Estimated by a model fitted to DFT

estimated r²SCAN+rVV10 gives a Co2FeSi(110) [Fm-3m]/RuO2(100) [P42/mnm] stack a separation work of 3.39 J/m². estimated r²SCAN+rVV10 gives CuPd(110) on Ta-ended TaN(0001) (ε-TaN structure) (remark: this method has passed no lab check, and failed one on pairs that react) an ideal work of separation (W_sep) of 5.16 J/m². estimated r²SCAN+rVV10 gives Im-3m V(100) on P4mm BaTiO3(210) (remark: this method failed a lab check: work of separation) a separation work of 2.57 J/m². estimated r²SCAN+rVV10 gives the interface between Ru(0001) and Li2SiO3(100) (remark: this method failed a lab check: a work of adhesion's change between two substrates) an ideal work of separation (W_sep) of 0.71 J/m². estimated r²SCAN+rVV10 gives a LuIr2(111) [Fd-3m]/LaRh2(111) [Fd-3m] stack a separation work of 4.07 J/m². estimated r²SCAN+rVV10 predicts that a Nb2Se3(10-1) [P21/m]/BN(110) [F-43m] stack (remark: this method failed a lab check: work of separation) has a separation work of 0.34 J/m². estimated r²SCAN+rVV10 gives C2/c Pd5B2(100) on P42/mnm SnO2(100) (remark: this method failed a lab check: work of separation) a separation work of 1.79 J/m². estimated r²SCAN+rVV10 gives Pm-3m YPt3(100) on P6422 TaSi2(0001) a separation work of 4.85 J/m².